NaLuSiO4 (Pnma), at 300 K
functional: ML-r²SCAN
κ_L (isotopically pure): 5.7 W m-1 K-1

Re4As6Se3 (R3m), (0001)-oriented surface
functional: ML-RPBE
OH adsorption energy (RPBE): 0.22 eV

SrTi0.25Hf0.75O3/LaIn0.5Al0.5O3 heterojunction on a (001) Ba0.5Sr0.5Zr0.75Sn0.25O3 substrate
functional: an ML model of a dielectric-dependent hybrid+SOC
remark: this method failed a lab check
conduction band step from SrHf0.75Ti0.25O3 to LaAl0.5In0.5O3: 1.28 eV

amorphous Co-B-Au (33 at.% B and 10 at.% Au, balance Co)
functional: ML-r²SCAN
remark: a learned potential made the glass
ΔE_f: 0.04 eV per atom

amorphous hafnium niobium magnesium oxide (Nb/(Hf+Nb+Mg) = 0.36, Mg/(Hf+Nb+Mg) = 0.09)
functional: ML-r²SCAN
remark: a learned potential made the glass
static k value: 19.9

CoGa2Nb5Ta10 (I-42m)
functional: ML-r²SCAN
bulk modulus K: 192 GPa

amorphous Ge37Si21As4Se38
functional: ML-r2SCAN+D3
remark: a learned potential made the glass
formation energy E_f: -0.08 eV per atom

CsKAgNbS4 (C2/c)
functional: ML-r2SCAN, without spin-orbit coupling, averaged at 300 K, over all directions
avg. m_h*: 2.41 m_0

Sc5Zr3Y2As6 (P21/m)
functional: ML-r2SCAN+D4
E_f: -1.24 eV per atom

InBaB3O7 (Cmme)
functional: ML-r²SCAN
remark: without LO-TO splitting
highest-frequency Γ mode without LO–TO splitting: 1210 1/cm

Hf4C3N (P21/m)
functional: ML-r²SCAN
bulk modulus K: 256 GPa

GaSb/In0.1875Al0.8125As0.375Sb0.625 heterojunction on a (001) InP substrate
functional: ML-HSE06+SOC
remark: this method failed a lab check
conduction band step from GaSb to In0.1875Al0.8125As0.375Sb0.625: 0.01 eV

monolayer HfSe2 on Y(0001)
functional: ML-r2SCAN+rVV10 with HSE06 band edges
remark: this method failed a lab check
n-type SBH: 0.17 eV

Fe3Ca4SbO10 (P21/c)
functional: ML-r2SCAN+U
bulk modulus K: 127 GPa

RhYS3 (Pnma)
functional: ML-r²SCAN
remark: without LO-TO splitting
highest-frequency Γ mode without LO–TO splitting: 367 1/cm

GdOs2B2 (Fddd), (001) surface
functional: ML-RPBE
OH adsorption energy (RPBE): -1.46 eV

CuGaGeS4 (I-4), Ge vacancy
functional: ML-r2SCAN with HSE06 band edges
remark: further charges may be stable
(+/0) charge transition level above the VBM: 0.52 eV

Ga0.125Al0.875N/ZnO heterojunction on a (0001) GaN substrate
functional: ML-HSE06+SOC
remark: this method failed a lab check
conduction band step from Al0.875Ga0.125N to ZnO: -1.49 eV

amorphous Co-Zr-P (30 at.% Zr and 17 at.% P, balance Co)
functional: ML-r²SCAN
remark: a learned potential made the glass
ΔE_f: -0.43 eV per atom

crystalline Nb3Rh in contact with a-HfSiO4
functional: ML-r²SCAN
remark: a learned potential made the glass; this method failed a lab check
WF_eff: 4.18 eV

AgMg11Sr (P6222)
functional: ML-r²SCAN
bulk modulus K: 38.7 GPa

Sr10As2Se7 (Pnnm)
functional: ML-r²SCAN
electronic contribution to the dielectric constant from r2SCAN: 5.34

Ti2GaC(10-10)/GeS(100), coincidence cell 2
functional: ML-r2SCAN+rVV10
remark: this method failed a lab check
work of separation W_sep: 1.06 J m⁻²

Cd5SeS4 (I-4), (103)-oriented surface
functional: ML-r2SCAN+rVV10
E_surf: 0.63 J m⁻²